Predictions of a model fitted to DFT for real and hypothetical materials (not calculations):

crystal, space group, case, theory, result
Ca₂Sn₄Pd₃Pb₂, Cm, -, ML-r2SCAN, (ρλ)_max (worst transport axis) 25.4 ×10⁻¹⁶ Ω m²
MgPdPt₂O₆, Cmmm, -, ML-r2SCAN shifted to the HSE06 gap, predicted absorption threshold measured from the band-gap energy 0.269 eV
Ba₃ZnRu₂O₉, P3̄m1, -, ML-r2SCAN, m_e*[001] 5.8 m_0
Im-3m W(110) on Pnma Pd3B(010), -, -, ML-r2SCAN+rVV10, Φ(film) − Φ(substrate) 0.50 eV
Mg₂ZrPt₅, I4/mmm, -, ML-r2SCAN, largest principal plasma frequency 4.35 eV
Mg₄CoTe₄Se (210), I4̄, from the bulk band edges, ML-r2SCAN+rVV10, conduction band minimum below the vacuum level 4.08 eV
Hf4SeSN4, Cmc21, -, ML-r2SCAN shifted to the HSE06 gap, Δn (long-wavelength limit) 0.190
LuNiSi, P6₃/mmc, -, ML-r2SCAN, ε_2 at 1.5 eV excluding the intraband (Drude) term 19.5